{"formula": "Tb(OH)3", "sg": "P-1", "xc": "ML-HSE06", "high-frequency dielectric constant": 3.0}
{"formula": "Ba5V2O4S8", "sg": "Cmce", "xc": "ML-HSEsol", "estimated band gap [eV]": 2.2}
{"formula": "lithium plutonium molybdenum oxide Li2PuMo2O10", "sg": "P-1", "xc": "ML-r2SCAN", "E_form [eV per atom]": -2.4}
{"formula": "Ta4Ti4Nb2Sn2C9", "sg": "R3m", "xc": "ML-r2SCAN", "bulk modulus B0 [GPa]": 222}